Output of a DFT surrogate for materials that may not exist (not calculations)

## RbLaMgTe3 [No. 63]
ML-r2SCAN + SOC results
valence spin splitting: 0.00 meV